Output of a DFT surrogate for possibly hypothetical materials:

monolayer WSe2 on TiN(110)
functional: ML-r²SCAN+rVV10 with HSE06 band edges
remark: this method failed a lab check
n-type SBH: 0.41 eV

ScAuSn (F-43m), interstitial H
functional: ML-DD-RSH-CAM
remark: further charges may be stable
(0/-1) thermodynamic transition level above the valence band edge: 0.07 eV

Ti4SiN3 (Pm-3m), Si and N on each other's sites, charge: 0
functional: ML-r²SCAN
energy required to interchange two atoms on nearby lattice sites: 4.10 eV

Al4ZnSnSe4S4 (C2/m)
functional: ML-r²SCAN and HSE06
ε∞: 5.38

Ti3MoS2O9 (Cc)
functional: ML-r²SCAN+U
estimated band gap: 0.87 eV

ordered Na2Ge0.125Sn0.875SeS2 (Cm)
functional: ML-HSE
estimated band gap: 2.88 eV

Sr2CdF6(103) surface (I4/mmm), from the bulk band edges
functional: ML-HSE
VBM depth below vacuum: 9.23 eV

amorphous 49.5Al2O3–37.4La2O3–13.1TiO2 (mol%)
functional: ML-r²SCAN with HSE06's shift
remark: a learned potential made the glass; this method failed a lab check
estimated band gap energy by the Tauc method: 4.84 eV

ScRh4(310) surface (I4/m)
functional: ML-RPBE
RPBE adsorption energy of O: -0.57 eV

AgCd2(AsO4)2 (I4cm)
functional: ML-HSE
estimated band gap: 2.09 eV

crystalline IrMo on amorphous ZrO2
functional: ML-r²SCAN
remark: a learned potential made the glass; this method failed a lab check
WF_eff: 4.37 eV

Sn12Sb5Pt2Se23 (Pmm2)
functional: ML-r²SCAN
intraband plasma frequency: 1.69 eV